{"formula": "Sr2La2RuRhC2", "sg": "R32, No. 155", "xc": "ML-r²SCAN+rVV10", "lowest unscreened intraband plasma energy over electric-field directions [eV]": 1.70}
{"formula": "ScCo2Ag", "sg": "P63/mmc, No. 194", "xc": "ML-r2SCAN", "formation energy with SOC [eV per atom]": -0.06}
{"formula": "SrMg2Au2Ge2", "sg": "R-3m", "xc": "ML-r2SCAN", "elastic stiffness C12 [GPa]": 56}
{"formula": "tetragonal InGaP2 (001) [zincblende (100)] with a cubic LiI (100) overlayer", "xc": "ML-r²SCAN+rVV10 with HSE06 band edges", "conduction band offset Ec(LiI) − Ec(InGaP2) [eV]": 1.84}